Approximate values from a learned model (not simulated directly).

ML-PBEsol run on IrSe in Cmmm, (130) surface finished: surface energy γ = 0.38 J m⁻²
ML-r2SCAN run on trigonal Ni3HfAs2F4 (0001) surface in P-3m1 finished: surface energy γ = 0.08 J m⁻²
ML-r2SCAN run on trigonal Cs2SnF6 (0001) surface in P-3m1 finished: surface energy γ = 0.15 J m⁻²
ML-r2SCAN run on orthorhombic FeIn2TeO8 (010) surface in Cmmm finished: surface energy γ = 0.69 J m⁻²
ML-r2SCAN run on hexagonal V3MoN4 (11-24) surface in P-6m2 finished: surface energy γ = 3.01 J m⁻²
ML-r2SCAN run on monoclinic TlBa24Sb6I29 (100) surface in C2/m finished: surface energy γ = 0.17 J m⁻²
ML-r2SCAN run on monoclinic V6GeN3 (20-1) surface in P2_1/m finished: surface energy γ = 1.81 J m⁻²
ML-r2SCAN+rVV10 run on rhombohedral Hf2Te3 (02-21) surface in R-3 finished: surface energy γ = 0.78 J m⁻²
ML-r2SCAN run on Li4Nb3Al3Ga3Pd2 in Fmmm, (331) surface finished: surface energy γ = 1.54 J m⁻²
ML-r2SCAN+rVV10 run on monoclinic La3Pt2Sn4 (100) surface in C2/m finished: surface energy γ = 1.10 J m⁻²
ML-r2SCAN run on La3V4Zn7 in C2/m, (20-1) surface finished: surface energy γ = 1.20 J m⁻²
ML-r2SCAN+rVV10 run on tetragonal Cu3PTe4 (102) surface in I-42m finished: surface energy γ = 0.43 J m⁻²
ML-r2SCAN run on trigonal La3YSc4Zn5Au4 (01-12) surface in P-3m1 finished: surface energy γ = 1.10 J m⁻²
ML-r2SCAN run on orthorhombic CeAu4Al2 (110) surface in Cmmm finished: surface energy γ = 1.18 J m⁻²
ML-r2SCAN run on cubic Ti3Mg3N (311) surface in Fd-3m finished: surface energy γ = 1.41 J m⁻²
ML-PBEsol run on tetragonal Ta2Nb5 (101) surface in I4/mmm finished: surface energy γ = 2.65 J m⁻²